# Neural-network predictions for possibly hypothetical materials (not first-principles results)

Os(0001) on a LiF(001) (rock salt structure) substrate by ML-r2SCAN+rVV10 with HSE06 band edges → barrier height Φ_Bn 6.63 eV
Cu(001) on TiO2-ended BaTiO3(001) (cubic perovskite structure) by ML-r2SCAN+rVV10 with HSE06 band edges → barrier height Φ_Bn -0.03 eV
CuAu(101) on a MgCO3(10−14) (calcite structure) substrate by ML-r2SCAN+rVV10 with HSE06 band edges → barrier height Φ_Bn 3.09 eV
Zn(0001) on a ZnTiO3(10−14) (ilmenite structure) substrate by ML-r2SCAN+rVV10 with HSE06 band edges → barrier height Φ_Bn 0.90 eV
Pd(001) on a ThO2(111) (fluorite structure) substrate by ML-r2SCAN+rVV10 with HSE06 band edges → barrier height Φ_Bn 3.06 eV
Bi(0001) on a La-terminated La2SiO5(010) (X1 oxyorthosilicate structure) substrate by ML-r2SCAN+rVV10 with HSE06 band edges → barrier height Φ_Bn 2.87 eV
Nb(110) on LaGaO3(120) (orthorhombic perovskite structure) by ML-r2SCAN+rVV10 with HSE06 band edges → barrier height Φ_Bn 1.74 eV
Ba(110) on AlN(11−20) (wurtzite structure) by ML-r2SCAN+rVV10 with HSE06 band edges → barrier height Φ_Bn 2.27 eV
Au(001) on a LaPO4(010) (monazite structure) substrate by ML-r2SCAN+rVV10 with HSE06 band edges → barrier height Φ_Bn 4.28 eV
Ru(0001) on a BaF2(111) (fluorite structure) substrate by ML-r2SCAN+rVV10 with HSE06 band edges → barrier height Φ_Bn 3.39 eV
K(110) on a BaO-terminated BaZrO3(001) (cubic perovskite structure) substrate by ML-r2SCAN+rVV10 with HSE06 band edges → barrier height Φ_Bn 0.77 eV
Ga(010) on a ZnO(10−10) (wurtzite structure) substrate by ML-r2SCAN+rVV10 with HSE06 band edges → barrier height Φ_Bn -0.09 eV
CuZn(110) on a SiO2(100) (rutile structure) substrate by ML-r2SCAN+rVV10 with HSE06 band edges → barrier height Φ_Bn 2.44 eV
Cr(110) on a Li2SiO3(100) (lithium metasilicate structure) substrate by ML-r2SCAN+rVV10 with HSE06 band edges → barrier height Φ_Bn 2.49 eV
Ta(110) on SrO(001) (rock salt structure) by ML-r2SCAN+rVV10 with HSE06 band edges → barrier height Φ_Bn 0.60 eV
Fe(110) on a CaF2(110) (fluorite structure) substrate by ML-r2SCAN+rVV10 with HSE06 band edges → barrier height Φ_Bn 3.70 eV